formula  method  remark  conduction band step from SrZrO₃ to NaTa₀.₅Sb₀.₅O₃ [eV]
SrZrO3/NaTa0.5Sb0.5O3 on SrTiO3(001)  an ML model of a dielectric-dependent hybrid+SOC  this method failed a lab check  -0.89